Surrogate-model predictions

Crystal, Functional, Remark, Ideal work of separation [J m-2]
P6/mmm TiB2(10-11)/F-43m GaSb(100), surrogate r2SCAN+rVV10, this method failed a lab check: work of separation, 1.9
I4/mmm SrGa4(103) on Cmcm LaRh(010), surrogate r2SCAN+rVV10, -, 1.6
R-3m Sb(0001)/P6_3/mmc K3P(10-10), surrogate r2SCAN+rVV10, this method failed a lab check: work of separation, 0.4
Pm-3m TmTl(110)/Fd-3m NdMg2(111), surrogate r2SCAN+rVV10, -, 1.8
R-3m RbTbSe2(11-20) on P63mc CdBr2(0001) [4H polytype], surrogate r2SCAN+rVV10, -, 0.3
P4/mmm CuAu(001)/Cmcm Nb2B3(111), surrogate r2SCAN+rVV10, -, 3.5
P2_13 PtAl(110)/R32 Ni3S2(01-12), surrogate r2SCAN+rVV10, -, 2.7
P63/mmc Er(10-10) on P63mc CdBr2(0001), surrogate r2SCAN+rVV10, this method failed a lab check: work of separation, 1.7